Machine-learning estimates for materials that may not exist (not first-principles results).

ML-DFT-r2SCAN gives BeIn deposited on a-Al2O3 (remark: a learned potential made the glass) a work of adhesion Wad for rigid separation of 1.37 J/m2.
ML-DFT-r2SCAN gives Ti3Mg deposited on a-Al2O3 (remark: a learned potential made the glass) a work of adhesion Wad for rigid separation of 2.61 J/m2.
ML-DFT-r2SCAN predicts that Ru3Ba deposited on a-Al2O3 (remark: a learned potential made the glass) has a work of adhesion Wad for rigid separation of 1.56 J/m2.
ML-DFT-r2SCAN gives WSn on amorphous HfO2 (remark: a learned potential made the glass) a work of adhesion Wad for rigid separation of 0.43 J/m2.
ML-DFT-r2SCAN gives crystalline HfTiN2 on amorphous ZrO2 (remark: a learned potential made the glass) a work of adhesion Wad for rigid separation of 2.58 J/m2.
ML-DFT-r2SCAN gives Cu3Ca deposited on a-Al2O3 (remark: a learned potential made the glass) a work of adhesion Wad for rigid separation of 2.02 J/m2.
ML-DFT-r2SCAN predicts that Zr3Hf deposited on a-ZrO2, with 4.5 O/nm² at the interface (remark: a learned potential made the glass) has a work of adhesion Wad for rigid separation of 3.81 J/m2.
ML-DFT-r2SCAN gives Pt3Tc deposited on a-ZrO2, with 4.5 O/nm² at the interface (remark: a learned potential made the glass) a work of adhesion Wad for rigid separation of 2.66 J/m2.
ML-DFT-r2SCAN predicts that crystalline Nb3WC4 deposited on a-ZrO2 (remark: a learned potential made the glass) has a work of adhesion Wad for rigid separation of 1.68 J/m2.
ML-DFT-r2SCAN gives crystalline Ta3ScN4 deposited on a-Al2O3, with 4.5 O/nm² at the interface (remark: a learned potential made the glass) a work of adhesion Wad for rigid separation of 4.26 J/m2.
ML-DFT-r2SCAN predicts that crystalline W3Rh deposited on a-HfO2 (remark: a learned potential made the glass) has a work of adhesion Wad for rigid separation of 2.88 J/m2.
ML-DFT-r2SCAN gives Mg3Al on amorphous ZrO2 with 7 O/nm² between them (remark: a learned potential made the glass) a work of adhesion Wad for rigid separation of 3.59 J/m2.
ML-DFT-r2SCAN predicts that crystalline Zr3Mg deposited on a-HfSiO4 (remark: a learned potential made the glass) has a work of adhesion Wad for rigid separation of 2.72 J/m2.
ML-DFT-r2SCAN predicts that MoW on amorphous Al2O3 with 4.5 O/nm² between them (remark: a learned potential made the glass) has a work of adhesion Wad for rigid separation of 2.13 J/m2.
ML-DFT-r2SCAN predicts that CoTi deposited on a-SiO2 (remark: a learned potential made the glass) has a work of adhesion Wad for rigid separation of 2.29 J/m2.
ML-DFT-r2SCAN gives LuMo deposited on a-SiO2 (remark: a learned potential made the glass) a work of adhesion Wad for rigid separation of 2.70 J/m2.
ML-DFT-r2SCAN gives AlRu deposited on a-HfSiO4 (remark: a learned potential made the glass) a work of adhesion Wad for rigid separation of 1.36 J/m2.
ML-DFT-r2SCAN predicts that La3Au on amorphous SiO2 (remark: a learned potential made the glass) has a work of adhesion Wad for rigid separation of 2.78 J/m2.
ML-DFT-r2SCAN gives Re3La deposited on a-Al2O3 (remark: a learned potential made the glass) a work of adhesion Wad for rigid separation of 2.29 J/m2.
ML-DFT-r2SCAN predicts that largely disordered CaMo deposited on a-ZrO2, with 7 O/nm² at the interface (remark: a learned potential made the glass) has a work of adhesion Wad for rigid separation of 3.40 J/m2.
ML-DFT-r2SCAN gives Ti3Cu deposited on a-ZrO2, with 7 O/nm² at the interface (remark: a learned potential made the glass) a work of adhesion Wad for rigid separation of 3.77 J/m2.
ML-DFT-r2SCAN predicts that AgTi deposited on a-Al2O3, with 7 O/nm² at the interface (remark: a learned potential made the glass) has a work of adhesion Wad for rigid separation of 2.85 J/m2.
ML-DFT-r2SCAN predicts that IrMo deposited on a-ZrO2 (remark: a learned potential made the glass) has a work of adhesion Wad for rigid separation of 2.97 J/m2.
ML-DFT-r2SCAN predicts that W3Cr on amorphous ZrO2 (remark: a learned potential made the glass) has a work of adhesion Wad for rigid separation of 3.16 J/m2.
ML-DFT-r2SCAN predicts that crystalline TaZrN2 deposited on a-Al2O3 (remark: a learned potential made the glass) has a work of adhesion Wad for rigid separation of 1.06 J/m2.
ML-DFT-r2SCAN predicts that BaOs on amorphous HfSiO4 with 4.5 O/nm² between them (remark: a learned potential made the glass) has a work of adhesion Wad for rigid separation of 1.95 J/m2.
ML-DFT-r2SCAN gives crystalline Ta3TiN4 deposited on a-Al2O3, with 7 O/nm² at the interface (remark: a learned potential made the glass) a work of adhesion Wad for rigid separation of 3.86 J/m2.
ML-DFT-r2SCAN gives In3Pt deposited on a-HfSiO4 (remark: a learned potential made the glass) a work of adhesion Wad for rigid separation of 0.31 J/m2.
ML-DFT-r2SCAN predicts that Co3Nb deposited on a-HfO2, with 4.5 O/nm² at the interface (remark: a learned potential made the glass) has a work of adhesion Wad for rigid separation of 3.23 J/m2.
ML-DFT-r2SCAN gives V3Ni deposited on a-SiO2 (remark: a learned potential made the glass) a work of adhesion Wad for rigid separation of 1.78 J/m2.
ML-DFT-r2SCAN gives PdZn deposited on a-ZrO2 (remark: a learned potential made the glass) a work of adhesion Wad for rigid separation of 1.03 J/m2.
ML-DFT-r2SCAN predicts that In3Sc deposited on a-ZrO2 (remark: a learned potential made the glass) has a work of adhesion Wad for rigid separation of 1.76 J/m2.